Task: estimate the ML-r²SCAN+rVV10 result for the (210) Sb4Sc5Te surface (space group I4/m).
Answer: surface energy 0.73 J/m²

Task: estimate the ML-r2SCAN meta-GGA result for the (0001) Ga3Ge2Zn3 surface (space group P-6m2).
Answer: surface energy 0.43 J/m²

Q: What does ML-r2SCAN meta-GGA give for the (331) surface of FeIr7 (space group Fm-3m)?
A: The surface energy is 2.91 J/m².

Q: What does ML-r2SCAN meta-GGA give for the (113) CuO10Sr9 surface (space group C2/m)?
A: The surface energy is 0.63 J/m².